Estimated by a model fitted to DFT

{"compound": "TiSi2 (001) (Fddd)/cubic ZrRu (110)", "method": "ML-r2SCAN+rVV10", "work of separation [J/m²]": 3.85}